Estimated by a model fitted to DFT

Pnma NdRhO3(100) on R-3m Ba2NF(0001)
functional: ML-estimated r2SCAN+rVV10
work of separation: 1.59 J m⁻²

cubic NbC(100) grown on cubic LaH2(111)
functional: ML-estimated r2SCAN+rVV10
work of separation: 1.58 J m⁻²